Formula  Symmetry  Case  Functional  Remark  Result
LaPt5 on AlGaN2(000-1)  -  -  ML-r²SCAN with HSE06 band edges  this method failed a lab check  electron barrier 3.00 eV
amorphous La0.5Si0.5O1.5N0.17 on GaN  -  -  ML-r²SCAN with hybrid band edges  a learned potential made the glass; this method failed a lab check  electron barrier 2.53 eV
Al3TlCl12  Pbca  -  ML-r2SCAN meta-GGA  -  electronic permittivity by r2SCAN 2.76
SnSe monolayer/Pt(111)  -  -  ML-r²SCAN+rVV10  -  unrelaxed work of separation 1.91 J/m²
Ag(110) on a Cu3NbSe4(110) substrate  -  -  ML-r²SCAN+rVV10 with HSE06 band edges  this method failed a lab check  electron barrier 0.88 eV
TiN(001) in contact with olivine-structured Mg2SiO4(100)  -  -  ML-r²SCAN+rVV10 with HSE06 band edges  -  electron barrier 2.12 eV
TmBi24In7O48  Cm  -  ML-r²SCANh  -  energy of formation -1.40 eV/atom
Ba2MnThO6  Fm-3m  (110) surface, from the bulk band edges  ML-HSE06 hybrid DFT  -  ionization energy 6.75 eV
Tl3EuSe3  P21/m  (10-2) surface  ML-r²SCAN+rVV10  -  surface energy 0.31 J/m2
YF3  Pnma  Dy on Y's site, in the growth that favours it most  ML-r²SCAN with HSE06 band edges  further charges may be stable  formation energy with Fermi level in mid gap 0.00 eV
Ba3Al16Zn4Co9  Pmmn  -  ML-HSE06 hybrid DFT  -  predicted band gap 0.00 eV
Fe2ScO4(021) surface  C2/c  -  ML-r²SCAN+U  -  surface energy 1.28 J/m2
a-ZrO2/Tc interface, with 7 O/nm² at the interface  -  -  ML-r2SCAN meta-GGA  a learned potential made the glass  unrelaxed work of separation 2.68 J/m²
SrHf2O5  Cmmm  -  ML-r²SCAN, quasi-harmonic to first order  -  mean linear thermal expansion at 300 K by r2SCAN 6.6 10⁻⁶/K
AgMg2AlS4  I-42m  -  ML-r²SCAN, without spin-orbit coupling, over all directions  -  mean electron mass 0.273 m_e
strontium cobaltate (SrCoO3)  Pm-3m  (110)-oriented surface  ML-RPBE  -  adsorption energy of H by RPBE -1.49 eV